Estimates, from a fitted model

Columns: ML-estimated energy gap [eV]; ML-estimated nanoindentation hardness [GPa]; ML-estimated modulus of rigidity [GPa]
Ca1 Ce1 N2: 1.95 8.0 66
As2 Dy2 K2 Se9: 1.63 1.46 12
LaMg0.12Co1.88ClO4: 2.27 4.82 37
Cs3Co(GaO2)5: 3.33 4.92 27
Sn2SbS0.8Se1.2I3: 1.55 0.75 10
F1 Se1: 3.23 0.77 6.2
Cu1 K1 Nb1 S3: 1.19 2.16 22
Na3Mo0.4Se0.6ClO4: 4.24 1.47 16
CaC2S2N1.98Sb0.02 (C2/c): 4.26 2.24 18
Lu1 S12 Y7: 2.56 3.44 33
LaP12Os3.84Ru0.16: 0.34 11.7 110
Mg0.13Hg0.87Te: 0.24 0.54 14
Rb0.801Sr0.998Ce0.001P1.2O4: 7.25 3.41 29
Cs2Sb4S5.6O1.4: 2.07 0.85 11
EuTa2Y0.6Gd0.4O8: 4.12 9.1 75
F2: 6.13 0.52 3.5
Al1 As1 Se4: 1.82 1.58 11
O6 Sr1 Te1 Zr1: 3.98 4.93 49
LaZn2O2(TaO4) (Pnma): 3.94 7.5 67
Ba1.88Ta15S0.15O31.85: 0.26 12.4 74
Cd4 Co3 O12 V1: 1.58 7.1 45
As2 Ca2 Sr1: 1.88 2.49 24
K0.7Li0.3SrP: 1.64 2.74 22
NaCl0.9I0.1: 7.40 0.184 13